Surrogate-model predictions for known or invented materials (not simulated directly).

## Li3Ag7P4 (C2/m)
ML-r2SCAN results
shear modulus μ: 26.2 GPa

## DyCu4Al8 (#139)
ML-r2SCAN results
shear modulus μ: 74 GPa